Surrogate-model predictions

ML-HSE06 run on silicon, Au on the Si site paired with a Zn_Si substitution (remark: shallow levels aren't counted) finished: position of the 0/-1 level above the VBM = 0.38 eV
estimated HSE06 run on α-SnO (space group P4/nmm), Hf_Sn-Li_i pair finished: pair binding energy for a Fermi level at the conduction band's bottom = 0.06 eV
estimated HSE06 run on 4H-SiC, Y_C bound to a nearest-neighbour C vacancy carrying total charge -1 finished: energy barrier for diffusion (excluding formation) = 4.76 eV
ML-HSE06 run on α-quartz SiO2, As at a site normally held by Si paired with B at a site normally held by Si at nearest-neighbour distance (remark: shallow levels aren't counted) finished: thermodynamic +1/0 level above the valence band = 0.73 eV
surrogate HSE06 run on wurtzite GaN (space group P63mc), nearest-neighbour pair of C at a site normally held by N and Fe at an interstitial site (remark: shallow levels aren't counted) finished: E_C − ε(+3/+2) = 2.99 eV
ML-predicted HSE06 run on HfO2 (space group Pca21), first-neighbour pair formed by As on the Hf sublattice and a single La atom replacing Hf (remark: shallow levels aren't counted) finished: ε(+2/+1) referenced to the valence band edge = 0.5 eV
surrogate HSE06 run on cubic Y2O3 (space group Ia-3), N atom at an interstitial site beside substitutional Te on the O sublattice (remark: shallow levels aren't counted) finished: E(+6/+5) − E_VBM = 0.03 eV
ML-estimated r2SCAN run on tetragonal ZrO2, diffusing Se interstitials in the 0 charge state finished: hopping barrier for long-range diffusion = 1.05 eV